Surrogate-model predictions

HoTe (100)/Ba2PCl (10-14) junction by surrogate r2SCAN+rVV10 (remark: this method failed a lab check: work of separation) -> W_sep 0.67 J/m^2
I41md NbP(103) on P63/mmc Cr2AlC(0001) by surrogate r2SCAN+rVV10 -> W_sep 4.36 J/m^2
Zr3Te (100)/LiCl (100) junction by surrogate r2SCAN+rVV10 (remark: this method failed a lab check: work of separation) -> W_sep 0.51 J/m^2
Pd2Si (11-21)/Ta2C (01-11) junction by surrogate r2SCAN+rVV10 -> W_sep 3.46 J/m^2
Y2BiO2 (001)/Ba3TiS5 (001) junction by surrogate r2SCAN+rVV10 (remark: this method failed a lab check: work of separation) -> W_sep 1.12 J/m^2
ScSi (010)/Mo3Ge (100) junction by surrogate r2SCAN+rVV10 -> W_sep 2.87 J/m^2
NiGe (101)/Pa (110) junction by surrogate r2SCAN+rVV10 -> W_sep 3.62 J/m^2
SrMg (100)/Si (110) junction by surrogate r2SCAN+rVV10 (remark: this method failed a lab check: work of separation) -> W_sep 2.32 J/m^2